Machine-learning estimates, not calculations

Compound  Space group  System  Functional  Result
germanium  -  interstitial Y atom in charge state +3  ML-estimated r2SCAN  migration barrier 1.4 eV
TiO2  -  diffusing Mo interstitials with charge +6, rutile  estimated r2SCAN  migration energy 1.34 eV
SiC  P63mc  potassium migration by the vacancy mechanism, 4H, on Si's site, paired with a vacancy of Si, charge -2  surrogate HSE06  migration energy 3.75 eV
monoclinic HfO2  -  vanadium interstitial migration, charge state +5  surrogate HSE06 hybrid DFT  migration barrier 2.2 eV